Machine-learning estimates for real and hypothetical materials:

With ML-r²SCAN+rVV10, we obtain for SnTe(110) on MgO(100) (remark: this method failed a lab check) a work of separation of 0.36 J/m².
Calculations on Bi in hcp Co at 700 K with ML-DFT (r2SCAN) yield a free energy of segregation to grain boundaries of -0.95 eV.